Properties predicted by machine learning for possibly hypothetical materials (not simulated directly)

As$_2$BaIn$_2$O$_7$ [R32] by ML-r2SCAN → mass per unit volume 4.48 g/cc
AlCoLiNb [I-4] by ML-r2SCAN → mass per unit volume 5.87 g/cc
CaMn2RuC [P4/mmm] by ML-r2SCAN → mass per unit volume 5.78 g/cc
ordered Cs$_{0.5}$Rb$_{0.5}$N$_3$ [I422] by ML-r2SCAN → mass per unit volume 3.08 g/cc